Machine-learning estimates, not calculations

Within surrogate r2SCAN+rVV10, P4/mmm SrNb4O6(001) on Pnnm RuSb2(101) (remark: this method failed a lab check: work of separation) is found to have a separation work of 1.31 J/m2.

orthorhombic Sr3GeO (010) grown on tetragonal AgTcO4 (112) was studied in surrogate r2SCAN+rVV10, where its separation work equals 1.96 J/m2.